Values estimated by a neural network for materials that may not exist.

Calculations on a trigonal La2O3(0001)/hexagonal C(0001) junction with ML-r2SCAN+rVV10 (remark: this method failed a lab check) yield a work of separation of 0.36 J/m². With ML-r2SCAN+rVV10, we obtain for a Cu(100)/TlInS2(10-14) junction, coincidence cell 2 (remark: this method failed a lab check) a work of separation of 1.29 J/m². Calculations on an InP(110)/Ca2Nb2O7(110) junction with ML-r2SCAN+rVV10 (remark: this method failed a lab check) yield a work of separation of 0.50 J/m². With ML-r2SCAN+rVV10, we obtain for a Rb2S3(100)/ScNbO4(110) junction (remark: this method failed a lab check) a work of separation of 0.62 J/m². With ML-r2SCAN+rVV10, we obtain for a cubic CdSe(110)/HgCdTe2(100) [zincblende (110)] junction (remark: this method failed a lab check) a work of separation of 0.65 J/m². With ML-r2SCAN+rVV10, we obtain for a LaCuOS(102)/LaInO3(100) junction (remark: this method failed a lab check) a work of separation of 1.24 J/m². Calculations on a PbClF(001)/tetragonal BaTiO3(210) junction with ML-r2SCAN+rVV10 (remark: this method failed a lab check) yield a work of separation of 0.91 J/m². With ML-r2SCAN+rVV10, we obtain for a KSmS2(10-14)/Zr2Ni(101) junction (remark: this method failed a lab check) a work of separation of 1.52 J/m².